Estimates from a network trained on simulations for known or invented materials (not calculations):

We ran ML-r2SCAN+rVV10 with HSE06 band edges on monolayer GaS on MoSi2(110) (remark: this method failed a lab check) and found that its electron injection barrier is 0.54 eV. We ran ML-r2SCAN+rVV10 with HSE06 band edges on monolayer HfSe2 on HfSiS (remark: this method failed a lab check) and found that its electron injection barrier is 0.25 eV. When monolayer phosphorene on Cu3Au(111) is calculated with ML-r2SCAN+rVV10 with HSE06 band edges (remark: this method failed a lab check), the electron injection barrier is 0.45 eV. When an IrTe$_2$ contact to 1L GeS is calculated with ML-r2SCAN+rVV10 with HSE06 band edges (remark: this method failed a lab check), the electron injection barrier is 1.69 eV. We ran ML-r2SCAN+rVV10 with HSE06 band edges on monolayer GaTe on Re(0001) (remark: this method failed a lab check) and found that its electron injection barrier is 0.56 eV. We ran ML-r2SCAN+rVV10 with HSE06 band edges on a Ti$_3$C$_2$Cl$_2$ contact to 1L MoS$_2$ (remark: this method failed a lab check) and found that its electron injection barrier is 0.47 eV. When a CoSi$_2$(110) contact to 1L ZrNCl is calculated with ML-r2SCAN+rVV10 with HSE06 band edges (remark: this method failed a lab check), the electron injection barrier is 0.34 eV. When monolayer WSi2N4 on NiSi2(110) is calculated with ML-r2SCAN+rVV10 with HSE06 band edges (remark: this method failed a lab check), the electron injection barrier is 1.58 eV. When monolayer phosphorene on Cu(111) is calculated with ML-r2SCAN+rVV10 with HSE06 band edges (remark: this method failed a lab check), the electron injection barrier is 0.46 eV. We ran ML-r2SCAN+rVV10 with HSE06 band edges on an Ir(100) contact to 1L BiOCl (remark: this method failed a lab check) and found that its electron injection barrier is -0.01 eV. We ran ML-r2SCAN+rVV10 with HSE06 band edges on an Al(100) contact to 1L MoSSe (S side down) (remark: this method failed a lab check) and found that its electron injection barrier is 0.39 eV. When monolayer SnO on CuZn(110) is calculated with ML-r2SCAN+rVV10 with HSE06 band edges (remark: this method failed a lab check), the electron injection barrier is 1.44 eV.